Surrogate-model predictions for possibly hypothetical materials.

In0.6875Al0.3125As0.5625P0.4375/Al0.25Ga0.75As0.375P0.625 heterojunction, (001) orientation, at the in-plane lattice constant of AlAs by ML-HSE06 + SOC (remark: this method failed a lab check) => hole barrier from the first layer into the second 0.11 eV